# Machine-learning estimates for known or invented materials (not first-principles results)

Calculations on the (0 0 1) PrAsO3 surface (space group P2_1/m) with ML-DFT-r2SCAN yield a surface energy per unit area of 0.53 J m⁻².
With ML-DFT-r2SCAN, we obtain for the (110) surface of K2LiInAs2 (space group Cmce) a surface energy per unit area of 0.44 J m⁻².
Calculations on the (1 3 0) SiOCl2 surface (space group C2/c) with ML-DFT-r2SCAN yield a surface energy per unit area of 0.05 J m⁻².
With ML-DFT-r2SCAN, we obtain for the (10-12) surface of MgBe2V2O8 (space group P-3) a surface energy per unit area of 0.68 J m⁻².